Inset: LaP0.43As0.57O4; ML-estimated compression modulus = 180 gigapascals.
Inset: Na3WSe4F; ML-estimated bandgap = 2.30 electron-volts.
Inset: Cd26H12Br4GaO2S12; ML-estimated volume per atom = 19.51 Å³.
Inset: GaGeTe3; ML-estimated thermal conductivity κ = 1.7 W/(m K).
Inset: Cs3PrGa6As2S17; ML-estimated bandgap = 2.80 electron-volts.
Inset: Al7Ta3; ML-estimated electrical resistivity = 80 μΩ cm.
Inset: ZrS5; ML-estimated volume per atom = 22.3 Å³.
Inset: CuIn0.47Al0.53S2; ML-estimated bandgap = 2.98 electron-volts.